Estimated by a model fitted to DFT

| Crystal | Theory | Remark | Ideal work of separation [J m⁻²] |
|---|---|---|---|
| α-W(110)/praseodymium oxybromide (001) interface | surrogate r²SCAN+rVV10 | this method failed a lab check: work of separation | 0.52 |
| calcium(100)/LiC(101) interface | surrogate r²SCAN+rVV10 | this method failed a lab check: work of separation | 0.97 |
| vanadium(110)/RuGa$_2$(001) interface | surrogate r²SCAN+rVV10 | this method failed a lab check: work of separation | 4.57 |
| Fm-3m Al(111) on Fm-3m TiN(100) | surrogate r²SCAN+rVV10 | - | 1.2 |
| Pnma NiGe(001) on I-42m Zr3GeO8(001) | surrogate r²SCAN+rVV10 | this method failed a lab check: work of separation | 0.9 |
| Pd$_3$B(010)/rhombohedral alumina(0001) interface | surrogate r²SCAN+rVV10 | this method failed a lab check: work of separation | 1.48 |
| Pm-3m ZrRh3(110) on P4mm PbTiO3(100) | surrogate r²SCAN+rVV10 | this method failed a lab check: work of separation | 2.28 |
| zirconium dihydride (112)/PdCoO$_2$(01-12) interface | surrogate r²SCAN+rVV10 | - | 2.7 |